Properties predicted by machine learning (not calculations)

1. MoAl5 on CdZnTe2 (001): ML-r²SCAN with HSE06 band edges (remark: this method failed a lab check) p-type SBH 0.9 eV
2. TiRe on BP (001): ML-r²SCAN with HSE06 band edges (remark: this method failed a lab check) p-type SBH 1.0 eV
3. WIr on Cd2SeTe (001): ML-r²SCAN with HSE06 band edges (remark: this method failed a lab check) p-type SBH 0.9 eV
4. Ti3Pt on H-terminated diamond (110): ML-r²SCAN with HSE06 band edges (remark: this method failed a lab check) p-type SBH 0.5 eV
5. VPd3 on ZnO (0001): ML-r²SCAN with HSE06 band edges (remark: this method failed a lab check) p-type SBH 2.8 eV
6. HfB2 on β-Ga2O3 (001): ML-r²SCAN with HSE06 band edges (remark: this method failed a lab check) p-type SBH 4.2 eV
7. ScGa2 on AlN (000-1): ML-r²SCAN with HSE06 band edges (remark: this method failed a lab check) p-type SBH 3.7 eV
8. MgAg on 4H-SiC(0001): ML-r²SCAN with HSE06 band edges (remark: this method failed a lab check) p-type SBH 1.7 eV
9. Y3Si5 on SiGe (110): ML-r²SCAN with HSE06 band edges (remark: this method failed a lab check) p-type SBH 0.4 eV
10. RhTe on c-BN(110): ML-r²SCAN with HSE06 band edges (remark: this method failed a lab check) p-type SBH 3.3 eV
11. HfB2 on O-terminated diamond (111): ML-r²SCAN with HSE06 band edges (remark: this method failed a lab check) p-type SBH 1.9 eV
12. VNi2 on Si (110), with segregated P: ML-r²SCAN with HSE06 band edges (remark: this method failed a lab check) p-type SBH 0.7 eV
13. ScPt3 on InAlAs2 (001): ML-r²SCAN with HSE06 band edges (remark: this method failed a lab check) p-type SBH 0.8 eV
14. Er5Si3 on Si (110), with segregated In: ML-r²SCAN with HSE06 band edges (remark: this method failed a lab check; 4f levels left out) p-type SBH 0.7 eV
15. TiIr3 on BAs (110): ML-r²SCAN with HSE06 band edges (remark: this method failed a lab check) p-type SBH 0.3 eV
16. TiPt8 on Ga2AsP (001): ML-r²SCAN with HSE06 band edges (remark: this method failed a lab check) p-type SBH 0.7 eV
17. TiSb2 on diamond (111): ML-r²SCAN with HSE06 band edges (remark: this method failed a lab check) p-type SBH 1.3 eV
18. Be on α-Ga2O3 (0001): ML-r²SCAN with HSE06 band edges (remark: this method failed a lab check) p-type SBH 4.9 eV
19. V3Ir on 6H-SiC (0001): ML-r²SCAN with HSE06 band edges (remark: this method failed a lab check) p-type SBH 2.0 eV
20. YZn on H-terminated diamond (111): ML-r²SCAN with HSE06 band edges (remark: this method failed a lab check) p-type SBH 1.4 eV
21. Tm on c-BN(001): ML-r²SCAN with HSE06 band edges (remark: this method failed a lab check; 4f levels left out) p-type SBH 2.5 eV
22. ScGa on InGaAs2 (001): ML-r²SCAN with HSE06 band edges (remark: this method failed a lab check) p-type SBH 0.8 eV
23. RuAl on ZnO (0001): ML-r²SCAN with HSE06 band edges (remark: this method failed a lab check) p-type SBH 3.0 eV
24. MoRh3 on Ga2AsSb (001): ML-r²SCAN with HSE06 band edges (remark: this method failed a lab check) p-type SBH 0.2 eV
25. VSn2 on 3C-SiC (100): ML-r²SCAN with HSE06 band edges (remark: this method failed a lab check) p-type SBH 1.7 eV
26. TaPd3 on N-terminated diamond (100): ML-r²SCAN with HSE06 band edges (remark: this method failed a lab check) p-type SBH 2.0 eV
27. Ni on Si(110), with segregated Y: ML-r²SCAN with HSE06 band edges (remark: this method failed a lab check) p-type SBH 0.7 eV
28. Pd3B on InGaP2 (001): ML-r²SCAN with HSE06 band edges (remark: this method failed a lab check) p-type SBH 0.8 eV
29. RuB2 on GaAs (110): ML-r²SCAN with HSE06 band edges (remark: this method failed a lab check) p-type SBH 0.7 eV
30. TaSi2 on H-terminated diamond (100): ML-r²SCAN with HSE06 band edges (remark: this method failed a lab check) p-type SBH 0.4 eV
31. HfW2 on α-Ga2O3(0001): ML-r²SCAN with HSE06 band edges (remark: this method failed a lab check) p-type SBH 4.5 eV
32. V3Pt on ZnO(10-10): ML-r²SCAN with HSE06 band edges (remark: this method failed a lab check) p-type SBH 2.7 eV